Ru4Ga3I (space group R-3m) | ML-r2SCAN | enthalpy of formation -0.1 eV per atom
C₂N₂O₂Sr (space group R3c, No. 161), (011̄2) slab | ML-r2SCAN | E_vac − E_VBM 5.9 eV